Estimated by a model fitted to DFT

Within ML-predicted hybrid DFT (HSE06), Al on Ga's site next to interstitial Be in zinc-blende GaAs (F-43m) is found to have a binding energy (positive if they attract) (Fermi level at the valence band's top) of 0.02 eV.

Within ML-estimated hybrid DFT (HSE06), a Cu interstitial paired with a Be atom occupying an Al lattice site in α-Al$_2$O$_3$ (remark: shallow levels aren't counted) is found to have a transition level above valence band (+2/+1) of 1.18 eV.

Within ML-DFT (r2SCAN), Ru interstitial migration in zinc blende GaSb (+4 charge state) is found to have a migration barrier of 1.52 eV.

Diffusion of Al-site Re via Al vacancies in zinc blende AlAs (-1 charge state) was studied in ML-hybrid DFT (HSE06), where its migration barrier equals 2.32 eV.

Within estimated hybrid DFT (HSE06), a Mg atom occupying a Ge lattice site paired with a Be atom occupying a Ge lattice site in α-quartz GeO$_2$ (remark: shallow levels aren't counted) is found to have a transition level below conduction band (+2/+1) of 4.97 eV.

Within ML-predicted DFT (r2SCAN), C interstitial migration in wurtzite OZn (-2 charge state) is found to have a migration barrier of 1.4 eV.

F on C's site next to interstitial Cu in 4H-SiC (P63mc) was studied in estimated hybrid DFT (HSE06), where its binding energy (positive if they attract) (Fermi level at the valence band's top) equals -1.1 eV.

Within ML-predicted hybrid DFT (HSE06), an I atom occupying a P lattice site paired with a Ca atom occupying an In lattice site in cubic InP (F$\bar{4}$3m, no. 216) is found to have a binding energy (positive if they attract) (Fermi level at mid-gap) of 0.87 eV.

A Zr atom occupying a Hf lattice site paired with a Be atom occupying a Hf lattice site in monoclinic HfO$_2$ (P2$_1$/c, no. 14) was studied in estimated hybrid DFT (HSE06), where its binding energy (positive if they attract) (Fermi level at mid-gap) equals 0.12 eV.

A vacancy of Ga next to interstitial Co in wurtzite GaN (P63mc) was studied in surrogate hybrid DFT (HSE06), where its binding energy (positive if they attract) (v_Ga(-1) + Co_i(+1) → v_Ga–Co_i(0)) equals 4.01 eV.

Within ML-estimated hybrid DFT (HSE06), As on Ga's site next to interstitial Ga in beta-Ga2O3 (C2/m) is found to have a binding energy (positive if they attract) (As_Ga(0) + Ga_i(+1) + 2 e⁻ → As_Ga–Ga_i(-1)) of 1.1 eV.

A C interstitial paired with a Cd atom occupying an Al lattice site in wurtzite AlN (P6$_3$mc, no. 186) was studied in ML-hybrid DFT (HSE06), where its binding energy (positive if they attract) (Cd_Al(-1) + C_i(0) → Cd_Al–C_i(-1)) equals 0.48 eV.

Within estimated hybrid DFT (HSE06), a N-on-B antisite defect paired with a Li atom occupying a B lattice site in hexagonal BN (remark: shallow levels aren't counted) is found to have a transition level below conduction band (+2/+1) of 5.33 eV.

A P atom occupying an O lattice site paired with a Mg atom occupying a Si lattice site in low quartz (O$_2$Si) was studied in ML-hybrid DFT (HSE06), where its binding energy (positive if they attract) (Mg_Si(-1) + P_O(0) → Mg_Si–P_O(-1)) equals 3.14 eV.

Within ML-predicted hybrid DFT (HSE06), a N atom occupying an O lattice site paired with a Ge atom occupying a La lattice site in rhombohedral perovskite AlLaO$_3$ (remark: shallow levels aren't counted) is found to have a transition level below conduction band (+1/0) of 3.72 eV.

Within surrogate hybrid DFT (HSE06), C interstitial migration in diamond-cubic Si (+2 charge state) is found to have a migration barrier of 0.92 eV.

Diffusion of Si-site Nb via Si vacancies in C54 Si$_2$Ti was studied in ML-estimated DFT (r2SCAN), where its migration barrier equals 1.63 eV.

A H interstitial paired with a P atom occupying an O lattice site in monoclinic O$_2$Zr (P2$_1$/c, no. 14) was studied in estimated hybrid DFT (HSE06), where its binding energy (positive if they attract) (between neutral defects) equals 3.65 eV.

Within estimated hybrid DFT (HSE06), Al on In's site next to Fe on In's site in bixbyite In2O3 (Ia-3) is found to have a binding energy (positive if they attract) (Fermi level at the host's own trapped hole's level) of -0.02 eV.

Within ML-hybrid DFT (HSE06), N on O's site next to interstitial Be in cubic Sc2O3 (Ia-3) is found to have a binding energy (positive if they attract) (between neutral defects) of 3.09 eV.

An In atom occupying a Hf lattice site paired with an Al atom occupying a Hf lattice site in monoclinic ordered Hf$_{0.5}$Zr$_{0.5}$O$_2$ (Pc, no. 7) (ordered alloy) was studied in surrogate hybrid DFT (HSE06), where its binding energy (positive if they attract) (Fermi level at mid-gap) equals 0.04 eV.

Within estimated hybrid DFT (HSE06), As migration by the vacancy mechanism in ZnSe (F-43m) (zinc-blende, on Se's site, paired with a vacancy of Se, charge +1) is found to have a migration barrier of 1.77 eV.

Within surrogate hybrid DFT (HSE06), Ta on In's site next to a vacancy of In in CuAu-I ordered InGaAs2 (P-4m2) (an ordered alloy) is found to have a binding energy (positive if they attract) (Ta_In(+2) + v_In(-1) → Ta_In–v_In(+1)) of 0.79 eV.

A Fe interstitial paired with a W atom occupying a Be lattice site in α-BeO was studied in ML-predicted hybrid DFT (HSE06), where its binding energy (positive if they attract) (W_Be(+3) + Fe_i(+2) → W_Be–Fe_i(+5)) equals -3.25 eV.

Within ML-hybrid DFT (HSE06), substitutional Si paired with substitutional Ba in diamond-cubic Ge is found to have a binding energy (positive if they attract) (Fermi level at the valence band's top) of 0.27 eV.

Within estimated hybrid DFT (HSE06), As on S's site next to S on W's site in 2H-WS2 (P63/mmc) is found to have a binding energy (positive if they attract) (As_S(-1) + S_W(0) → As_S–S_W(-1)) of 0.36 eV.

Within ML-estimated hybrid DFT (HSE06), a Zn atom occupying a Ce lattice site paired with a Te atom occupying an O lattice site in ceria (CeO$_2$) (Fm$\bar{3}$m, no. 225) (remark: shallow levels aren't counted) is found to have a transition level above valence band (+4/+2) of 1.31 eV.

Within surrogate hybrid DFT (HSE06), a W atom occupying a Ga lattice site paired with a Hf atom occupying a Zn lattice site in monoclinic GaInO$_4$Zn (P2/m, no. 10) (ordered alloy) is found to have a binding energy (positive if they attract) (Hf_Zn(+2) + W_Ga(+1) → Hf_Zn–W_Ga(+3)) of -0.44 eV.

A C interstitial paired with a La atom occupying a Mg lattice site in periclase (MgO) was studied in ML-estimated hybrid DFT (HSE06), where its binding energy (positive if they attract) (between neutral defects) equals 2.78 eV.

Within ML-hybrid DFT (HSE06), an O atom occupying a Se lattice site paired with a Ge atom occupying a W lattice site in 2H-Se$_2$W (remark: shallow levels aren't counted) is found to have a transition level above valence band (0/-1) of 0.3 eV.

A vanadium interstitial paired with substitutional S in cubic diamond (C) was studied in surrogate hybrid DFT (HSE06) (remark: shallow levels aren't counted), where its transition level above valence band (+3/+2) equals 0.62 eV.

Ta on Y's site next to interstitial K in cubic Y2O3 (Ia-3) was studied in estimated hybrid DFT (HSE06), where its binding energy (positive if they attract) (Ta_Y(0) + K_i(+1) → Ta_Y–K_i(+1)) equals 0.37 eV.